amorphous Al43Si24La20Y13 oxide / ML-DFT-r2SCAN (remark: a learned potential made the glass) / estimated bandgap energy with band tails included 4.36 eV
a-Ti0.65Ge0.25La0.1O1.95 / ML-DFT-HSE06 (remark: a learned potential made the glass) / estimated bandgap energy with band tails included 4.20 eV
a-Ge0.26As0.15Sb0.1Se0.49 / ML-r2SCAN+D3 (remark: a learned potential made the glass) / estimated band gap (tail states excluded) 1.45 eV
a-AlSiOxNy (Al:Si = 77:23, O:N = 73:27) / ML-DFT-r2SCAN (remark: a learned potential made the glass) / estimated bandgap energy with band tails included 3.32 eV
a-La0.59Si0.32Ga0.09O1.66 / ML-DFT-HSE06 (remark: a learned potential made the glass) / estimated bandgap energy with band tails included 5.41 eV
a-SiLaOxNy (Si:La = 89:11, O:N = 82:18) / ML-DFT-HSE06 (remark: a learned potential made the glass) / estimated bandgap energy with band tails included 4.73 eV
a-Ga0.14Ge0.1Si0.62Sb0.14 / ML-DFT-HSE06 (remark: a learned potential made the glass) / estimated band gap (tail states excluded) 1.82 eV
a-Ge0.24As0.11Sb0.04Se0.61 / ML-DFT-HSE06 (remark: a learned potential made the glass) / estimated band gap (tail states excluded) 2.17 eV
amorphous As8Si7Te68Se17 / ML-DFT-HSE06 (remark: a learned potential made the glass) / estimated band gap (tail states excluded) 1.39 eV
amorphous Si64Al18Y15Ti3 oxynitride with 36% N / ML-DFT-HSE06 (remark: a learned potential made the glass) / estimated bandgap energy with band tails included 3.88 eV
a-ScLaSiOxNy (Sc:La:Si = 57:23:20, O:N = 83:17) / ML-DFT-r2SCAN (remark: a learned potential made the glass) / estimated bandgap energy with band tails included 3.24 eV
amorphous Si91La5Sc4 oxynitride with 40% N / ML-DFT-r2SCAN (remark: a learned potential made the glass) / estimated bandgap energy with band tails included 3.17 eV
a-Ge0.15As0.35Te0.08Se0.42 / ML-r2SCAN+D3 (remark: a learned potential made the glass) / estimated band gap (tail states excluded) 1.49 eV
a-Ga0.19Te0.74S0.07 / ML-r2SCAN+D3 (remark: a learned potential made the glass) / estimated band gap (tail states excluded) 0.94 eV
a-Ga0.21Ge0.75Si0.04 / ML-r2SCAN+D3 (remark: a learned potential made the glass) / estimated band gap (tail states excluded) 1.46 eV
amorphous Ta45Sc34Al21 oxide / ML-DFT-HSE06 (remark: a learned potential made the glass) / estimated bandgap energy with band tails included 4.94 eV